Machine-learning estimates, not calculations

1. I41/a BaAu2O4(101) on C2/m MgV2O6(001): surrogate r2SCAN+rVV10 work of separation W_sep 1.29 J m⁻²